# ML estimates for materials that may not exist

## CuH10C10P2O2I in C2
ML-r2SCAN+rVV10 results
Young's modulus E: 12.1 GPa

## tetragonal CaPd5Te2 in I4/mmm, no. 139
ML-r²SCAN results
imaginary part of the dielectric constant due to interband transitions at 2 eV: 18.3

## LaBrGe in F-43m
ML-HSE results
refractive index: 3.68

## orthorhombic PtSiSb in Pbca, no. 61
ML-r²SCAN results
second-order elastic constant C13: 75 GPa

## tetragonal Mn2ZrSi4O12 in P4/nbm, no. 125
ML-r2SCAN+U and HSE06 results
birefringence δ: 0.013

## tetragonal Th7Ni2Ge14Pt17 in P4/nmm, no. 129
ML-r²SCAN results
remark: probably metallic, and in good metals electrons carry most of the heat
glass limit of κ_lat: 0.668 W m⁻¹ K⁻¹

## Si5H3AgBrVO3S in C2/c
ML-r2SCAN+rVV10 shifted to the HSE06 gap results
real part of the complex refractive index at 589 nm: 2.33

## Ta2O3(SeO3)2 in P21/c
ML-r2SCAN shifted to the HSE06 gap results
nc(589 nm): 2.03

## tetragonal BaCd3Te4 (001) surface in I-42m, no. 121, from the bulk band edges
ML-r2SCAN+rVV10 results
EA: 3.95 eV

## monoclinic LiDyO2 in P21/c, no. 14
ML-r²SCAN results
second-order elastic constant C44: 57.1 GPa

## triclinic C11H15ClV4O in P-1, no. 2
ML-r2SCAN+rVV10 shifted to the HSE06 gap results
real part of the complex refractive index at 589 nm: 2.12

## orthorhombic Ca2AuIn3 in Pmm2, no. 25
ML-r²SCAN results
DOS(EF): 0.348 per eV per atom

## orthorhombic barium tetraborate in Pmn21, no. 31
ML-r²SCAN results
glass limit of κ_lat: 2.45 W m⁻¹ K⁻¹

## cubic Mg3Co2Al in Fd-3m, no. 227
ML-r²SCAN results
magnetization: 0.006 T

## hexagonal Cr4AlGeN2 in P-6m2, no. 187
ML-r²SCAN results
bare conduction-electron plasma energy Ep: 2.35 eV

## orthorhombic Sr3AsN (100) surface in Pnma, no. 62
ML-r²SCAN results
directionally averaged tensile surface stress: 0.81 N/m